ML estimates.

| compound | space group | method | result |
|---|---|---|---|
| Hf4BiHP2 | P-6m2 | ML-r2SCAN meta-GGA | plasma frequency 3.06 eV |
| LaMgC2 | P3 | ML-r2SCAN meta-GGA | plasma frequency 2.19 eV |
| LaPd5As2 | Immm | ML-r2SCAN meta-GGA | plasma frequency 3.14 eV |
| CsCoP | P4/nmm | ML-r2SCAN+rVV10 | plasma frequency 2.91 eV |
| Ca2Ga2Ge | C2/m | ML-r2SCAN meta-GGA | plasma frequency 2.82 eV |
| Y3Au7Al4 | C2/m | ML-r2SCAN meta-GGA | plasma frequency 3.70 eV |
| CoNi3Pd4 | C2/m | ML-r2SCAN meta-GGA | plasma frequency 5.73 eV |
| FeRuIrSi | F-43m | ML-r2SCAN meta-GGA | plasma frequency 4.30 eV |
| Tm5Cr3 | P6_3/mcm | ML-r2SCAN meta-GGA | plasma frequency 1.63 eV |
| La6Ti7Ge3N8 | Pmmn | ML-r2SCAN meta-GGA | plasma frequency 2.17 eV |
| Ba2Au3Sn5 | C2/c | ML-r2SCAN meta-GGA | plasma frequency 3.02 eV |
| VMnAu2 | P-1 | ML-r2SCAN meta-GGA | plasma frequency 3.63 eV |
| LiMgCuAl | I-4m2 | ML-r2SCAN meta-GGA | plasma frequency 7.14 eV |
| ScIrGaAl | Pmmm | ML-r2SCAN meta-GGA | plasma frequency 5.35 eV |
| Au4GaBi2Sb | P-3m1 | ML-r2SCAN meta-GGA | plasma frequency 6.79 eV |
| Y3PtZn2 | R3 | ML-r2SCAN meta-GGA | plasma frequency 2.43 eV |
| Mg6FeCo3CuRu | Pnma | ML-r2SCAN meta-GGA | plasma frequency 2.65 eV |
| Cs7GaCo2 | Immm | ML-r2SCAN, from the Fermi surface | mean free-carrier plasma frequency ωpl 1.43 eV |
| VScGe | Cm | ML-r2SCAN meta-GGA | plasma frequency 1.81 eV |
| Pr9ThSi12Pd6Pt12 | C2/m | ML-r2SCAN meta-GGA | plasma frequency 2.73 eV |
| LaGeCu4 | F-43m | ML-r2SCAN meta-GGA | plasma frequency 4.18 eV |
| MnPd9Al2 | P4/mmm | ML-r2SCAN meta-GGA | plasma frequency 4.16 eV |
| Li4Ti3Pd9Pt3Rh3 | R-3m | ML-r2SCAN meta-GGA | plasma frequency 3.55 eV |
| Ag2TeSe2 | C2/m | ML-r2SCAN+rVV10 | plasma frequency 2.98 eV |
| MgSc2TaNi3Ir | P1 | ML-r2SCAN meta-GGA | plasma frequency 2.41 eV |
| Li2SrZn | R3m | ML-r2SCAN meta-GGA | plasma frequency 4.61 eV |
| Ti8C4ON3 | R-3m | ML-r2SCAN meta-GGA | plasma frequency 5.07 eV |
| Ba7Cu4Ge9 | Fmm2 | ML-r2SCAN meta-GGA | plasma frequency 2.11 eV |
| CaLaAuZn | F-43m | ML-r2SCAN meta-GGA | plasma frequency 4.30 eV |
| Ti10Nb2Ga6Mo3W9 | P1 | ML-r2SCAN meta-GGA | plasma frequency 2.40 eV |
| Mg6Zn5 | Immm | ML-r2SCAN meta-GGA | plasma frequency 6.25 eV |
| CaSc10Ni5Se9S2 | P4/mmm | ML-r2SCAN meta-GGA | plasma frequency 2.01 eV |